# Output of a DFT surrogate for materials that may not exist (not simulated directly)

Formula	Symmetry	Method	Formation energy from the elements [eV/atom]
orthorhombic cesium nickel telluride (Cs2Ni3Te4)	Fmmm	ML-r²SCAN+rVV10	-0.58